According to ML-HSE06, Ca incorporated on the Th sublattice (CaTh) in thorium nitride iodide (ThNI) (P4/nmm, #129) (remark: further charges may be stable) has a charge-state transition level (0/−1) referenced to the VBM of 0.38 eV.
According to ML-HSE06, Se on Ga's site in CsGaSe2 (I-42d) (remark: further charges may be stable) has a charge-state transition level (0/−1) referenced to the VBM of 1.30 eV.
According to ML-HSE06, Pd incorporated on the S sublattice (PdS) in wurtz-kesterite Ag₂CdSnS₄ (remark: further charges may be stable) has a charge-state transition level (0/−1) referenced to the VBM of 1.31 eV.
According to ML-HSE06, Ni on Zn's site in Zn3GaAlSe6 (R3) (remark: further charges may be stable) has a charge-state transition level (0/−1) referenced to the VBM of 1.79 eV.
At the ML-r2SCAN with HSE06 band edges level, Al incorporated on the Si sublattice (AlSi) in Cu₂MgSiSe₂S₂ (Fmm2, #42) (remark: further charges may be stable) shows a charge-state transition level (0/−1) referenced to the VBM of 0.14 eV.
At the ML-HSE06 level, Mn incorporated on the Al sublattice (MnAl) in K₃Al₂As₃ (P2₁/m, #11) (remark: further charges may be stable) shows a charge-state transition level (0/−1) referenced to the VBM of 0.46 eV.
According to ML-HSE06, Ni incorporated on the Ga sublattice (NiGa) in NaLaGa₄S₈ (Fddd, #70) (remark: further charges may be stable) has a charge-state transition level (0/−1) referenced to the VBM of 0.71 eV.
According to ML-DD-RSH-CAM, N on O's site in SrCa3Ga12N12O4 (P21) (remark: further charges may be stable) has a charge-state transition level (0/−1) referenced to the VBM of 1.26 eV.